Surrogate-model predictions

Compound, Space group, Case, Theory, Remark, Result
ZrSiO4, I41/amd, "Ge migration by the interstitial mechanism, zircon-type, charge +2", ML-predicted r2SCAN, -, migration barrier 0.61 eV
wurtzite BeO, P63mc, Ca on Be's site next to interstitial Na, estimated HSE06, shallow levels aren't counted, transition level above valence band (+1/-1) 7.89 eV
beta-silicon nitride, -, Fe–Ti defect pair (Fe_{Si}–Ti_{Si}), ML-estimated HSE06, shallow levels aren't counted, transition level above valence band (-2/-3) 4.78 eV
tetragonal SrTiO3, I4/mcm, Cd on Ti's site next to Mg on Ti's site, ML-HSE06, -, binding energy (positive if they attract) (Fermi level at the conduction band's bottom) -0.31 eV
zinc-blende gallium arsenide, #216, "O hopping between interstitial positions, neutral charge state", surrogate r2SCAN, -, migration barrier 1.94 eV
beta-silicon carbide, -, Ga–Na defect pair (Ga_{C}–Na_{i}), ML-HSE06, shallow levels aren't counted, transition level above valence band (+1/0) 0.72 eV
ferroelectric orthorhombic hafnium oxide, -, P–Zr defect pair (P_{O}–Zr_{Hf}), ML-HSE06, shallow levels aren't counted, transition level below conduction band (+1/-1) 3.47 eV
wurtzite aluminum nitride, #186, Mg–Re defect pair (Mg_{Al}–Re_{Al}), surrogate HSE06, shallow levels aren't counted, transition level above valence band (+1/0) 2.63 eV
Si, Fd-3m, "W migration by the interstitial mechanism, diamond-cubic, charge +1", surrogate r2SCAN, -, migration barrier 2.06 eV
α-quartz silica, -, Be–O defect pair (Be_{i}–O_{i}), estimated HSE06, shallow levels aren't counted, transition level above valence band (0/-1) 6.54 eV
cubic indium oxide, -, F–Se defect pair (F_{O}–Se_{O}), ML-estimated HSE06, -, binding energy (positive if they attract) (Fermi level at the host's own trapped hole's level) -1.49 eV
zinc-blende ZnS, #216, "Re hopping between interstitial positions, 2+ charge state", estimated r2SCAN, -, migration barrier 1.16 eV
rhombohedral perovskite lanthanum aluminate, -, W–vacancy defect pair (W_{La}–V_{Al}), surrogate HSE06, -, binding energy (positive if they attract) (W_La(+3) + v_Al(-1) → W_La–v_Al(+2)) 1.22 eV
bixbyite scandium oxide, -, Sr–Sc defect pair (Sr_{Sc}–Sc_{i}), surrogate HSE06, -, binding energy (positive if they attract) (Fermi level at mid-gap) 1.21 eV
alpha-SnO, P4/nmm, La on Sn's site next to interstitial N, ML-predicted HSE06, shallow levels aren't counted, transition level below conduction band (+2/0) 0.61 eV
zinc-blende indium phosphide, #216, "vanadium hopping between interstitial positions, 3+ charge state", surrogate r2SCAN, -, migration barrier 1.42 eV